Estimated by a model fitted to DFT

1. R-3m Ti8C5(01-15) on top of Pmmn Ag3Sn(100): surrogate r²SCAN+rVV10 work of separation 2.69 J/m²